Fe3Pt/silicon (111) stack, with interfacial Zr
functional: ML-r2SCAN with HSE06 band edges
remark: this method failed a lab check
Schottky barrier to the conduction band: 0.5 eV

TaV2/aluminum arsenide (001) stack
functional: ML-r2SCAN with HSE06 band edges
remark: this method failed a lab check
Schottky barrier to the conduction band: 0.9 eV

TaNi2Ga/aluminum nitride (10-10) stack
functional: ML-r2SCAN with HSE06 band edges
remark: this method failed a lab check
Schottky barrier to the conduction band: 2.7 eV

zirconium monogermanide/germanium (001) stack
functional: ML-r2SCAN with HSE06 band edges
remark: this method failed a lab check
Schottky barrier to the conduction band: 0.5 eV

Nb3Pt on ZnO(10-10)
functional: ML-r2SCAN with HSE06 band edges
remark: this method failed a lab check
Schottky barrier to the conduction band: -0.1 eV

Ta on 4H-SiC(0001)
functional: ML-r2SCAN with HSE06 band edges
remark: this method failed a lab check
Schottky barrier to the conduction band: 0.8 eV

TiFe/H-terminated diamond (001) stack
functional: ML-r2SCAN with HSE06 band edges
remark: this method failed a lab check
Schottky barrier to the conduction band: 4.5 eV

IrSn2 on β-Ga2O3(010)
functional: ML-r2SCAN with HSE06 band edges
remark: this method failed a lab check
Schottky barrier to the conduction band: 0.9 eV

titanium aluminum carbide 312/silicon (001) stack, with interfacial B
functional: ML-r2SCAN with HSE06 band edges
remark: this method failed a lab check
Schottky barrier to the conduction band: 0.4 eV

VRh on GaN(000-1)
functional: ML-r2SCAN with HSE06 band edges
remark: this method failed a lab check
Schottky barrier to the conduction band: 0.6 eV

YNi3/gallium nitride (10-10) stack
functional: ML-r2SCAN with HSE06 band edges
remark: this method failed a lab check
Schottky barrier to the conduction band: 1.2 eV

YNi/germanium (111) stack
functional: ML-r2SCAN with HSE06 band edges
remark: this method failed a lab check
Schottky barrier to the conduction band: 0.4 eV

ZrNi2Ga/4H-SiC (000-1) stack
functional: ML-r2SCAN with HSE06 band edges
remark: this method failed a lab check
Schottky barrier to the conduction band: 1.3 eV

Zr2Si on F-terminated diamond(001)
functional: ML-r2SCAN with HSE06 band edges
remark: this method failed a lab check
Schottky barrier to the conduction band: 0.4 eV

Ca5Au2/3C-SiC (001) stack
functional: ML-r2SCAN with HSE06 band edges
remark: this method failed a lab check
Schottky barrier to the conduction band: 0.5 eV

HfPd3/indium arsenide (001) stack
functional: ML-r2SCAN with HSE06 band edges
remark: this method failed a lab check
Schottky barrier to the conduction band: -0.3 eV

chromium monoboride/β-Ga2O3 (001) stack
functional: ML-r2SCAN with HSE06 band edges
remark: this method failed a lab check
Schottky barrier to the conduction band: 0.4 eV

yttrium monosulfide/zinc oxide (000-1) stack
functional: ML-r2SCAN with HSE06 band edges
remark: this method failed a lab check
Schottky barrier to the conduction band: 0.1 eV

ZrNi2Si2/SiGe (001) stack
functional: ML-r2SCAN with HSE06 band edges
remark: this method failed a lab check
Schottky barrier to the conduction band: 0.7 eV

divanadium hydride/O-terminated diamond (001) stack
functional: ML-r2SCAN with HSE06 band edges
remark: this method failed a lab check
Schottky barrier to the conduction band: 3.1 eV

TiB2 on Si(001), with segregated Te
functional: ML-r2SCAN with HSE06 band edges
remark: this method failed a lab check
Schottky barrier to the conduction band: 0.3 eV

PdSb2 on 3C-SiC(001)
functional: ML-r2SCAN with HSE06 band edges
remark: this method failed a lab check
Schottky barrier to the conduction band: 0.6 eV

copper dialuminide/AlGaN2 (0001) stack
functional: ML-r2SCAN with HSE06 band edges
remark: this method failed a lab check
Schottky barrier to the conduction band: 1.0 eV

Ca5Si3 on N-terminated diamond(001)
functional: ML-r2SCAN with HSE06 band edges
remark: this method failed a lab check
Schottky barrier to the conduction band: 3.4 eV